Estimates, from a fitted model

# ML-estimated formation enthalpy [eV/at.]; ML-estimated thermal conductivity [W m⁻¹ K⁻¹]
K6VCr6NO22 is -1.98 1.45
Mn7GeO12 is -2.03 4.21
LaAl0.83Ni4.17 is -0.44 24.4
Co2BiSn is 0.01 11.8
Tl9Zn2Bi3Mo2O17 is -1.28 0.72
PtAs is -0.43 19.8
Tb4HC5O15 is -2.56 2.19
Rb10Ge2S9 is -1.26 0.70
ordered Rb0.5K0.5F is -2.91 2.12
Dy3Mn3O10F is -2.95 2.64
Li6W11O36 (#167) is -2.24 3.62
AlRu2 is -0.31 19.6
V0.0377Fe0.9053O is -1.51 4.97
NdSb2 is -0.94 8.2
EuSrSn is -0.80 1.37
CuSb3 is 0.00 3.56